hexagonal HfZrCa4 (space group P6/mmm)
functional: ML-DFT-PBEsol
shear modulus μ: 17 GPa

orthorhombic Sr3HfZn3Si9O26 (space group C222)
functional: ML-DFT-r2SCAN
shear modulus μ: 42 GPa

tetragonal SrNi2Ga2 (space group P4/nmm)
functional: ML-DFT-r2SCAN
shear modulus μ: 26 GPa

rhombohedral La7TeI12 (space group R-3)
functional: ML-r2SCAN+D3
shear modulus μ: 10 GPa

tetragonal SrMg2H6 (space group P4/mmm)
functional: ML-DFT-r2SCAN
shear modulus μ: 29 GPa

orthorhombic Ca3IrGe3 (space group Cmcm)
functional: ML-DFT-r2SCAN
shear modulus μ: 42 GPa

monoclinic CrMo2Te2Se4 (space group Pc)
functional: ML-DFT-PBEsol
shear modulus μ: 25 GPa

Np2IrZnGe2 (space group Pmc21)
functional: ML-DFT-r2SCAN
shear modulus μ: 51 GPa

monoclinic Si5Te2O8 (space group P2/c)
functional: ML-DFT-r2SCAN
shear modulus μ: 23 GPa

cubic LuMgZn4 (space group F-43m)
functional: ML-DFT-r2SCAN
shear modulus μ: 46 GPa

tetragonal BaFe2Al2C (space group P4/mmm)
functional: ML-DFT-r2SCAN
shear modulus μ: 67 GPa

trigonal KCuI2 (space group P3m1)
functional: ML-DFT-r2SCAN
shear modulus μ: 8 GPa

monoclinic Li8P5H8N5O4 (space group P21)
functional: ML-r2SCAN+rVV10
shear modulus μ: 15 GPa

Zn7Cd8PtTe8S8 (space group P1)
functional: ML-r2SCAN+rVV10
shear modulus μ: 18 GPa

Gd2Co3Al14 (space group R-3m)
functional: ML-DFT-r2SCAN
shear modulus μ: 78 GPa

monoclinic Rb5NpS6 (space group C2/m)
functional: ML-r2SCAN+rVV10
shear modulus μ: 10 GPa